Surrogate-model predictions

Within ML-estimated r²SCAN+rVV10, Hf$_5$Ge$_3$(10$\bar{1}$1) (P6$_3$/mcm) on top of Pd$_2$B(110) (Pnnm) is found to have a work of separation of 3.68 J m⁻².
P6/mmm TaB2(10-12) on P43212 ZnP2(001) was studied in ML-estimated r²SCAN+rVV10 (remark: this method failed a lab check: work of separation), where its work of separation equals 1.99 J m⁻².
Ti$_3$SiC$_2$(0001) (P6$_3$/mmc) on top of SrMg$_2$Bi$_2$(0001) (P$\bar{3}$m1) was studied in ML-estimated r²SCAN+rVV10 (remark: this method failed a lab check: work of separation), where its work of separation equals 2.18 J m⁻².
Hf$_5$Si$_3$(0001) (P6$_3$/mcm) on top of GaAs(111)B (F$\bar{4}$3m) was studied in ML-estimated r²SCAN+rVV10 (remark: this method failed a lab check: work of separation), where its work of separation equals 2.98 J m⁻².
TaB$_2$(0001) (P6/mmm) on top of Al$_2$O$_3$(0001) (R$\bar{3}$c) was studied in ML-estimated r²SCAN+rVV10 (remark: this method failed a lab check: work of separation), where its work of separation equals 1.44 J m⁻².
Ir$_2$P(100) (Fm$\bar{3}$m) on top of CaZn$_2$P$_2$(10$\bar{1}$1) (P$\bar{3}$m1) was studied in ML-estimated r²SCAN+rVV10 (remark: this method failed a lab check: work of separation), where its work of separation equals 2.6 J m⁻².
Within ML-estimated r²SCAN+rVV10, CoSi$_2$(110) (Fm$\bar{3}$m) on top of Sb$_2$Te$_2$Se(0001) (R$\bar{3}$m) (remark: this method failed a lab check: work of separation) is found to have a work of separation of 0.82 J m⁻².
LuPd(110) (Pm$\bar{3}$m) on top of Si(111) (Fd$\bar{3}$m) was studied in ML-estimated r²SCAN+rVV10 (remark: this method failed a lab check: work of separation), where its work of separation equals 3.14 J m⁻².
Within ML-estimated r²SCAN+rVV10, AgMg(110) on NbN(110) (rock salt structure) (remark: this method has passed no lab check, and failed one on pairs that react) is found to have a work of separation of 2.51 J m⁻².
Co$_2$MnSi(110) (Fm$\bar{3}$m) on top of CsS(011) (Immm) was studied in ML-estimated r²SCAN+rVV10 (remark: this method failed a lab check: work of separation), where its work of separation equals 0.64 J m⁻².
TaRu(110) (P4/mmm) on top of ScTe(10$\bar{1}$0) (P6$_3$/mmc) was studied in ML-estimated r²SCAN+rVV10, where its work of separation equals 1.66 J m⁻².
Within ML-estimated r²SCAN+rVV10, InGaAs$_2$(100) (P$\bar{4}$m2) [zincblende (110)] on top of RbTmO$_2$(10$\bar{1}$4) (R$\bar{3}$m) is found to have a work of separation of 0.59 J m⁻².
NdSe(100) (Fm$\bar{3}$m) on top of HfIr$_3$(100) (Pm$\bar{3}$m) was studied in ML-estimated r²SCAN+rVV10, where its work of separation equals 3.1 J m⁻².
Within ML-estimated r²SCAN+rVV10, Lu(10$\bar{1}$0) (P6$_3$/mmc) on top of FeRh(100) (Pm$\bar{3}$m) is found to have a work of separation of 4.01 J m⁻².
Within ML-estimated r²SCAN+rVV10, R-3m Sr3V2O8(0001) on Cm ScAl3N4(010) [wurtzite (11-20)] is found to have a work of separation of 1.25 J m⁻².
Within ML-estimated r²SCAN+rVV10, P42/mnm MoO2(100) on P6/mmm HfB2(0001) is found to have a work of separation of 4.37 J m⁻².
Within ML-estimated r²SCAN+rVV10, Mo$_3$Ge(100) (Pm$\bar{3}$n) on top of SrCaSn(100) (Pnma) (remark: this method failed a lab check: work of separation) is found to have a work of separation of 1.85 J m⁻².
I4/mcm TiSb2(112) on Pnnm CrB4(001) was studied in ML-estimated r²SCAN+rVV10, where its work of separation equals 2.58 J m⁻².
Fm-3m YH2(110) on R-3c LaAlO3(10-11) was studied in ML-estimated r²SCAN+rVV10 (remark: this method failed a lab check: work of separation), where its work of separation equals 1.46 J m⁻².
Within ML-estimated r²SCAN+rVV10, PtSi(011) (Pnma) on top of HoTe(100) (Fm$\bar{3}$m) is found to have a work of separation of 1.65 J m⁻².
V$_3$Sb(100) (Pm$\bar{3}$n) on top of MgWO$_4$(110) (P2/c) was studied in ML-estimated r²SCAN+rVV10 (remark: this method failed a lab check: work of separation), where its work of separation equals 1.91 J m⁻².
Within ML-estimated r²SCAN+rVV10, Fm-3m ThGe(100) on I4/mcm Zr2Ni(101) is found to have a work of separation of 2.41 J m⁻².
Within ML-estimated r²SCAN+rVV10, Nb$_6$C$_5$(11$\bar{1}$) (C2/m) on top of Pt(100) (Fm$\bar{3}$m) is found to have a work of separation of 4.72 J m⁻².
Within ML-estimated r²SCAN+rVV10, KI(100) (Fm$\bar{3}$m) on top of Zr$_3$GeO$_8$(001) (I$\bar{4}$2m) is found to have a work of separation of 0.41 J m⁻².
Nb$_3$Sn(110) (Pm$\bar{3}$n) on top of ZnS(110) (F$\bar{4}$3m) was studied in ML-estimated r²SCAN+rVV10 (remark: this method failed a lab check: work of separation), where its work of separation equals 2.6 J m⁻².
Within ML-estimated r²SCAN+rVV10, V(110) deposited on rock salt-type ScN(001) (remark: this method failed its lab check) is found to have a work of separation of 2.46 J m⁻².
Within ML-estimated r²SCAN+rVV10, Pt$_2$B(0001) (P6$_3$/mmc) on top of HfO$_2$(001) (P4$_2$/nmc) (remark: this method failed a lab check: work of separation) is found to have a work of separation of 1.38 J m⁻².
Within ML-estimated r²SCAN+rVV10, Al(001) deposited on GeO$_2$(110) (rutile type) (remark: this method failed a lab check: a work of adhesion's change between two substrates) is found to have a work of separation of 1.44 J m⁻².
Within ML-estimated r²SCAN+rVV10, ZrGe$_2$(010) (Cmcm) on top of TiGa$_3$(112) (I4/mmm) is found to have a work of separation of 3.03 J m⁻².
Fdd2 PdF4(010) on P4/nmm AgLaOS(001) was studied in ML-estimated r²SCAN+rVV10, where its work of separation equals 1.75 J m⁻².
Fm-3m HfO2(110) on R-3 MgTiO3(01-12) was studied in ML-estimated r²SCAN+rVV10, where its work of separation equals 2.33 J m⁻².
P63/mmc Co(10-10) on P6/mmm VB2(10-11) was studied in ML-estimated r²SCAN+rVV10, where its work of separation equals 4.34 J m⁻².